Rough figures, taken from calculations and perturbed at random

We ran approximate HSE06 on the complex formed by a Zn dopant on an Al site and the H interstitial (Zn(Al)–H(i)) in alpha-Al2O3 in #167 and found that its pairing energy (energy cost of separating the pair) for Zn(Al)^{1+} + H(i)^{1+} ⇌ (Zn(Al)–H(i))^{2+} is 0.01 eV.
When the complex formed by a Ca dopant on a Hf site and a N dopant on an O site (Ca(Hf)–N(O)) in monoclinic HfO2 in #14 is calculated with approximate HSE06 (remark: the host may rearrange around Ca_Hf–N_O(+5); Ca_Hf–N_O(+5) may not be converged; the host may rearrange around Ca_Hf(0); N_O(+5) may not be converged), the pairing energy (energy cost of separating the pair) for Ca(Hf)^{0} + N(O)^{5+} ⇌ (Ca(Hf)–N(O))^{5+} is 1.32 eV.
When the complex formed by a Be dopant on a Ga site and a P dopant on a N site (Be(Ga)–P(N)) in hexagonal GaN is calculated with approximate HSE06 (remark: Be_Ga–P_N can rearrange into a lower defect), the pairing energy (energy cost of separating the pair) for neutral pair from neutral constituents is 1.13 eV.
When the complex formed by an Al dopant on a Zr site and a Sr dopant on a Zr site (Al(Zr)–Sr(Zr)) in baddeleyite (ZrO2) is calculated with approximate HSE06 (remark: the host may rearrange around Al_Zr–Sr_Zr(0); the host may rearrange around Sr_Zr(0)), the pairing energy (energy cost of separating the pair) for neutral pair from neutral constituents is 1.51 eV.
When the complex formed by a C dopant on an O site and a Sn dopant on a Si site (C(O)–Sn(Si)) in α-quartz SiO2 in #154 is calculated with approximate HSE06 (remark: C_O–Sn_Si(-2) has rearranged away from the named sites), the pairing energy (energy cost of separating the pair) for Fermi energy at the conduction band edge is -0.54 eV.